Compound, Symmetry, Theory, Imaginary dielectric function ε2 (interband only) at 2 eV
YSr4Pd2, P42/mnm, ML-r2SCAN meta-GGA, 9.7
Ca6Cu5Au, Cm, ML-r2SCAN meta-GGA, 8.3
CaCu5Zn, R-3m, ML-r2SCAN meta-GGA, 9.2
Ag2InGa2, P63/mmc, ML-r2SCAN meta-GGA, 24.9
Sr2Au4PdAs3, P-4m2, ML-r2SCAN meta-GGA, 16.3
Ba2RhPd3Sb4, P-4m2, ML-r2SCAN meta-GGA, 8.1
Ba5CaZn4, P4/mmm, ML-r2SCAN meta-GGA, 9.9
Hf10VSnSb4, I422, ML-r2SCAN meta-GGA, 16.5
LaZrInC3, P3m1, ML-r2SCAN+rVV10, 11.9
Sr3In2Sn9, R-3m, ML-r2SCAN meta-GGA, 24.7
Ca2YB6C4, C2, ML-r2SCAN meta-GGA, 4.12
In4Bi2PS, Imma, ML-r2SCAN+rVV10, 23.3
Sr2MnGa3Ge4, P-4m2, ML-r2SCAN meta-GGA, 21.8
Y9Zr3Si4TePd36, Cm, ML-r2SCAN meta-GGA, 19.8
Ca4CoS2Zn, R-3m, ML-r2SCAN meta-GGA, 8.4
Sc2PbZrO, P4/mmm, ML-r2SCAN meta-GGA, 15.3
Mn6Bi2AsPd15, Pbam, ML-r2SCAN meta-GGA, 22.0
ScMg2Cu, Cmcm, ML-r2SCAN meta-GGA, 14.7
AuGeSb3, C2/m, ML-r2SCAN+rVV10, 27.0
Zr4CuAs, P4/mcc, ML-r2SCAN meta-GGA, 20.7
Hf2TiGa4, I4/mmm, ML-r2SCAN meta-GGA, 17.3
ScMg12, I4/mmm, ML-r2SCAN meta-GGA, 19.8
V8Mo3Pd, R3m, ML-r2SCAN meta-GGA, 32.3
Zr4Rh3Ir, I4/mmm, ML-r2SCAN meta-GGA, 9.6